These calculated values have been blurred a little, so none is exact

monoclinic HfO2 (P21/c, monoclinic), H_i–N_O by approximate HSE06 -> binding energy (positive if they attract) (N_O(-1) + H_i(+1) → N_O–H_i(0)) 0.84 eV